Neural-network predictions for possibly hypothetical materials:

triclinic Ca<sub>2</sub>BiV<sub>3</sub>O<sub>11</sub> (P-1), (0 0 1) face, from the bulk band edges | ML-HSE06 | ionization potential (IP): 7.49 eV
orthorhombic K<sub>2</sub>PuF<sub>6</sub> (Immm), (0 1 1) face, from the bulk band edges | ML-r²SCAN+U | ionization potential (IP): 6.73 eV
triclinic ZnGe<sub>2</sub>O<sub>5</sub> (P-1), (1 2 1) face, from the bulk band edges | ML-HSE06 | ionization potential (IP): 8.84 eV
NaLa2AgSe2O2 (P21), (101) surface, from the bulk band edges | ML-r²SCAN | ionization potential (IP): 4.44 eV
SnAg₃TmB₁₂Cl₁₈ (P2₁/c, No. 14), (102̄) slab, from the bulk band edges | ML-HSE06 (remark: 4f levels left out) | ionization potential (IP): 6.63 eV
monoclinic ScInO<sub>3</sub> (C2/c), (1 1 0) face, from the bulk band edges | ML-r²SCAN | ionization potential (IP): 6.50 eV
monoclinic Sc<sub>3</sub>Ge<sub>6</sub>Se<sub>4</sub>N<sub>15</sub> (C2/c), (1 0 1) face, from the bulk band edges | ML-r²SCAN | ionization potential (IP): 5.63 eV
tetragonal zinc tin diphosphide (P-4m2), (1 0 0) face, from the bulk band edges | ML-HSE06 | ionization potential (IP): 5.52 eV